Task: estimate the ML-r²SCAN+U+rVV10 and HSE06 result for monoclinic caesium copper trichloride (CsCuCl3) (space group P2/m, monoclinic).
Answer: static εr 6.45

Q: What does ML-r²SCAN+rVV10 give for monoclinic C2H6N4NaCl4P (space group C2/c, monoclinic) (remark: without LO-TO splitting)?
A: The ω_max(Γ) is 3577 cm-1.

Q: What does ML-r²SCAN with hybrid band edges give for amorphous Zr2Pr2O7 on Si (remark: a learned potential made the glass; this method failed a lab check; 4f levels left out)?
A: The conduction band offset (CBO, the insulator relative to the semiconductor) is 1.63 eV.

Q: What does ML-r²SCAN, with PBEsol+U's ε∞ give for monoclinic KLaS3 (space group P2_1, monoclinic)?
A: The static εr is 11.3.

Q: What does ML-r2SCAN give for Rb3Ag2F6 (space group I4/mmm)?
A: The ΔHf is -2.17 eV atom⁻¹.

Q: What does ML-r²SCAN with HSE06's shift give for silicon magnesium lanthanum oxide glass (Mg/(Si+Mg+La) = 0.19, La/(Si+Mg+La) = 0.1) (remark: a learned potential made the glass; this method failed a lab check)?
A: The estimated optical band gap Eg from the Tauc plot is 6.69 eV.

Q: What does ML-r2SCAN give for tetragonal Hf4MnTi4 (space group I4/m, tetragonal)?
A: The bulk modulus B0 is 100 GPa.

Task: estimate the ML-r2SCAN result for Sc3Pd12Al (space group P4/mmm).
Answer: estimated energy band gap 0.00 eV